Estimated by a model fitted to DFT

A complex of a C dopant on an O site and a Mn dopant on a Hf site in monoclinic HfO₂ in P2₁/c was studied in ML-HSE06, where its binding energy (positive if they attract) (C_O(+1) + Mn_Hf(-2) → C_O–Mn_Hf(-1)) equals 1.86 eV.